Values estimated by a neural network for materials that may not exist (not first-principles results).

[ML-r2SCAN with HSE06 band edges] trigonal ZnZrN₂ (P3m1, no. 156), Sc substituting for Zr (remark: further charges may be stable): (0/-) thermodynamic transition level above the valence band edge = 0.05 eV
[ML-r2SCAN with HSE06 band edges] triclinic MgGe₂O₅ (P1̄, no. 2), Li substituting for Mg (remark: further charges may be stable): (0/-) thermodynamic transition level above the valence band edge = 1.48 eV
[ML-r2SCAN with HSE06 band edges] Be4Te3Se (P-4m2), As on Se's site (remark: further charges may be stable): (0/-) thermodynamic transition level above the valence band edge = 0.43 eV
[ML-r2SCAN with HSE06 band edges] orthorhombic gallia (Pbcn, no. 60), Ni substituting for Ga (remark: further charges may be stable): (0/-) thermodynamic transition level above the valence band edge = 2.25 eV
[ML-r2SCAN with HSE06 band edges] olivine-type calcium thiosilicate, N substituting for S (remark: further charges may be stable): (0/-) thermodynamic transition level above the valence band edge = 1.12 eV
[ML-r2SCAN with HSE06 band edges] monoclinic Si₃O₃N₂ (Cm, no. 8), N self-interstitial (remark: further charges may be stable): (0/-) thermodynamic transition level above the valence band edge = 3.08 eV
[ML-r2SCAN with HSE06 band edges] hexagonal Li₂CaOS (P6₃/mmc, no. 194), Cl substituting for O (remark: further charges may be stable): (0/-) thermodynamic transition level above the valence band edge = 4.67 eV
[ML-HSE06] orthorhombic zinc silicon nitride (Pna2₁, no. 33), Si antisite on the N site (remark: further charges may be stable): (0/-) thermodynamic transition level above the valence band edge = 2.77 eV